Machine-learning estimates, not calculations

We ran estimated r2SCAN+rVV10 on Pm-3m HfRu(100) on P4mm BaTiO3(110) (remark: this method failed a lab check: work of separation) and found that its ideal work of separation is 2.5 J/m².